| compound | space group | case | functional | remark | ΔH<sub>f</sub> of the defect at E<sub>F</sub> = E<sub>VBM</sub> + E<sub>g</sub>/2 in its most favorable growth limit [eV] |
|---|---|---|---|---|---|
| MgMoN<sub>2</sub> | #160 | silver interstitial defect (Ag<sub>i</sub>) | an ML model of the study of a defect (r2SCAN, against HSE06's band edges) | further charges may be stable | 7.6 |